Rough figures, taken from calculations and perturbed at random

When Ti substituting for Hf paired with the Si vacancy in hafnon (HfSiO4) is calculated with approximate HSE06 (remark: Ti_Hf–v_Si can rearrange into a lower defect; v_Si can rearrange into a lower defect), the complex binding energy, Ti_Hf(0) + v_Si(-1) → Ti_Hf–v_Si(-1) is 1.07 eV.
When a S_O substitution beside fluorine replacing an oxygen atom in wurtzite ZnO is calculated with approximate HSE06 (remark: the host may rearrange around S_O(+2)), the binding energy when E_F lies at the valence band's top is -0.12 eV.
When substitutional Si on the Hf site with Lu occupying one Hf site as its nearest neighbour in monoclinic HfO2 is calculated with approximate HSE06 (remark: some electrons of Lu_Hf–Si_Hf(-2) may be the host's own), the binding energy (positive if they attract) (Lu_Hf(-1) + Si_Hf(-1) → Lu_Hf–Si_Hf(-2)) is -0.08 eV.
We ran approximate HSE06 on the nearest-neighbour pair of Si occupying one Ga site and an interstitial O atom in β-Ga2O3 and found that its binding energy evaluated at the conduction band's bottom is 1.55 eV.
We ran approximate HSE06 on a single P vacancy directly beside the Ga vacancy in zinc-blende GaP (remark: v_Ga can rearrange into a lower defect; v_P can rearrange into a lower defect) and found that its energy lowering upon pairing, v_Ga(0) + v_P(+1) → v_Ga–v_P(+1) is 2.26 eV.
When a nearest-neighbor pair of a carbon interstitial and indium on the silicon site in silicon is calculated with approximate HSE06, the pair binding energy for a Fermi level at the conduction band's bottom is 0.19 eV.
When silicon substituting for indium beside substitutional nitrogen on the oxygen sublattice in bixbyite In2O3 (Ia-3) is calculated with approximate HSE06 (remark: N_O–Si_In(+5) has rearranged away from the named sites; N_O–Si_In(+5) may not be converged; the host may rearrange around N_O–Si_In(+5)), the complex binding energy, N_O(+4) + Si_In(+1) → N_O–Si_In(+5) is 0.76 eV.
We ran approximate HSE06 on a nearest-neighbor pair of germanium substituting for aluminum and substitutional germanium on the aluminum sublattice in sapphire (Al2O3) and found that its stabilization energy of the pair in Ge_Al(-1) + Ge_Al(+1) → Ge_Al–Ge_Al(0) is 0.75 eV.
We ran approximate HSE06 on a single Zr atom replacing La as a nearest neighbour of a single H interstitial in A-La2O3 (remark: a level of Zr_La(0) may be missing) and found that its binding energy, neutral complex from neutral partners is 3.25 eV.
We ran approximate HSE06 on one Si atom in place of a host C atom and substitutional Be on the C site on neighbouring sites in diamond and found that its binding energy (positive if they attract) (Be_C(-1) + Si_C(0) → Be_C–Si_C(-1)) is 0.03 eV.
When Ca substituting for Ga next to Mg on the Ga site in wurtzite GaN is calculated with approximate HSE06, the charge-neutral pair binding energy is 0.53 eV.
When C on the O site paired with an extra, interstitial Li atom in α-quartz SiO2 is calculated with approximate HSE06 (remark: the host may rearrange around Li_i(-1)), the binding energy evaluated at the conduction band's bottom is 0.83 eV.
When Y on Ti's site next to Y on Ti's site in anatase TiO2 (I41/amd) is calculated with approximate HSE06 (remark: the host may rearrange around Y_Ti–Y_Ti(+1); the host may rearrange around Y_Ti(+1)), the defect-pair binding energy for Y_Ti(0) + Y_Ti(+1) → Y_Ti–Y_Ti(+1) is 0.26 eV.
When Sn on Ge's site next to interstitial F in germanium is calculated with approximate HSE06, the binding energy (positive if they attract) (Sn_Ge(0) + F_i(+1) → Sn_Ge–F_i(+1)) is 0.08 eV.
We ran approximate HSE06 on substitutional Al on the Mg site next to N on the O sublattice in rock-salt MgO and found that its binding energy (positive if they attract) (between neutral defects) is 5 eV.
We ran approximate HSE06 on a vacant Zn site next to a vacancy on the Zn site in zinc-blende ZnSe (remark: v_Zn–v_Zn can rearrange into a lower defect) and found that its charge-conserving binding energy for v_Zn(-1) + v_Zn(-1) → v_Zn–v_Zn(-2) is 0.78 eV.
We ran approximate HSE06 on the H_i defect in the first coordination shell of C occupying one N site in beta-Si3N4 (P63/m) and found that its binding energy at E_F = mid-gap is 2.12 eV.
We ran approximate HSE06 on the nearest-neighbour pair of P on the S sublattice and substitutional Ti on the Mo site in bulk 2H-MoS2 and found that its stabilization energy of the pair in P_S(-1) + Ti_Mo(-1) → P_S–Ti_Mo(-2) is -0.26 eV.
When N on Se's site next to a vacancy of Se in 2H-WSe2 (P63/mmc) is calculated with approximate HSE06, the binding energy (positive if they attract) (N_Se(0) + v_Se(0) + h⁺ → N_Se–v_Se(+1)) is 0.76 eV.
We ran approximate HSE06 on a complex of the F interstitial and Sn on the In sublattice at nearest-neighbour separation in InGaZnO4 (P2/m) (an ordered alloy) (remark: Sn_In–F_i(+1) is lower with its parts further apart; the host may rearrange around Sn_In–F_i(+1); Sn_In–F_i can rearrange into a lower defect; F_i can rearrange into a lower defect) and found that its charge-conserving binding energy for Sn_In(+1) + F_i(0) → Sn_In–F_i(+1) is -0.24 eV.
We ran approximate HSE06 on a single B atom replacing Ga paired with a vacancy left by a missing Ga atom at nearest-neighbour distance in cubic GaAs (remark: B_Ga–v_Ga can rearrange into a lower defect; v_Ga can rearrange into a lower defect) and found that its complex binding energy, B_Ga(0) + v_Ga(-3) → B_Ga–v_Ga(-3) is -0.06 eV.
We ran approximate HSE06 on a complex of Ga in place of one Si atom and Sc on the Si site in 4H-SiC and found that its defect-pair binding energy for Ga_Si(0) + Sc_Si(0) → Ga_Si–Sc_Si(0) is 0.39 eV.
When tungsten on the hafnium site beside a strontium atom occupying a hafnium site in HfZrO4 (Pc) (an ordered alloy) is calculated with approximate HSE06 (remark: the host may rearrange around Sr_Hf–W_Hf(+3); the host may rearrange around Sr_Hf(+1)), the energy lowering upon pairing, Sr_Hf(+1) + W_Hf(+2) → Sr_Hf–W_Hf(+3) is 0.02 eV.
We ran approximate HSE06 on C replacing a N atom paired with a missing Al atom in wurtzite AlN (P63mc) (remark: C_N–v_Al(+2) can rearrange into a lower defect; C_N–v_Al(+2) may not be converged; C_N–v_Al can rearrange into a lower defect; v_Al can rearrange into a lower defect) and found that its energy lowering upon pairing, C_N(+1) + v_Al(+1) → C_N–v_Al(+2) is 5.81 eV.